Neural-network predictions for materials that may not exist (not first-principles results).

With ML-r2SCAN+rVV10, we obtain for amorphous Ge84Zn16 oxide (remark: a learned potential made the glass) a mass density ρm of 3.99 g/cc.
Calculations on amorphous Al36As36La20Ti8 oxynitride with 28% N with an ML model of a learned potential yield a ρ_mass of 4.40 g/cc.